Values estimated by a neural network for known or invented materials

## InAs/TaN0.24O2.14 interface
ML-r²SCAN with hybrid band edges results
remark: a learned potential made the glass; this method failed a lab check
barrier height for electrons going from InAs to Ta1O2.14N0.24: 2.4 eV